Estimates for ideal, clean interfaces

surrogate r2SCAN+rVV10 predicts that Cmcm AgCuS(110) on Fm-3m NaCl(100) has a work of separation of 0.4 J/m².

surrogate r2SCAN+rVV10 gives the zinc germanium arsenide (101)/magnesium fluoride (110) interface a work of separation of 0.2 J/m².

surrogate r2SCAN+rVV10 gives the tetragonal yttrium disilicide (001)/tetragonal lead titanate (100) interface (remark: this method failed a lab check: work of separation) a work of separation of 1.5 J/m².

surrogate r2SCAN+rVV10 gives Fm-3m HfO2(110) on Cmc21 Zn2PN3(100) a work of separation of 1.7 J/m².